These calculated values have been blurred a little, so none is exact

approximate HSE06 hybrid DFT run on o-hafnium(IV) oxide (Pca2_1), Y substituting for Hf paired with Ti substituting for Hf (Y_Hf–Ti_Hf) finished: binding energy (> 0 is attractive) for neutral defects = 1.15 eV
approximate HSE06 hybrid DFT run on GaAs (gallium monoarsenide), Ga-on-As antisite paired with C substituting for As (Ga_As–C_As) finished: binding energy (> 0 is attractive) for C_As′ + Ga_As′ → (C_As–Ga_As)′′ = -0.44 eV
approximate HSE06 hybrid DFT run on 4H-carborundum, interstitial N paired with a C-on-Si antisite (N_i–C_Si) (remark: C_Si–N_i(+2) can rearrange into a lower defect; the host may rearrange around C_Si–N_i(+2); C_Si–N_i can rearrange into a lower defect; N_i can rearrange into a lower defect) finished: binding energy (> 0 is attractive) for C_Si× + N_i•• → (C_Si–N_i)•• = 3.16 eV
approximate HSE06 hybrid DFT run on monoclinic gallium sesquioxide, Zn substituting for Ga paired with Ca substituting for Ga (Zn_Ga–Ca_Ga) (remark: the host may rearrange around Ca_Ga–Zn_Ga(+1)) finished: binding energy (> 0 is attractive) for Ca_Ga× + Zn_Ga• → (Ca_Ga–Zn_Ga)• = 0.23 eV
approximate HSE06 hybrid DFT run on alpha-quartz silicon(IV) oxide (P3_221), missing O atom paired with Zr substituting for Si (v_O–Zr_Si) finished: binding energy (> 0 is attractive) for Zr_Si′ + v_O× → (Zr_Si–v_O)′ = 0.65 eV
approximate HSE06 hybrid DFT run on cubic scandium sesquioxide (Ia-3), Zr substituting for Sc paired with N substituting for O (Zr_Sc–N_O) finished: binding energy (> 0 is attractive) for neutral defects = 3.42 eV
approximate HSE06 hybrid DFT run on HfZrO4 (hafnium zirconate) (Pc), Y substituting for Hf paired with N substituting for O (Y_Hf–N_O), an ordered alloy finished: binding energy (> 0 is attractive) for N_O•••• + Y_Hf′ → (N_O–Y_Hf)••• = 0.75 eV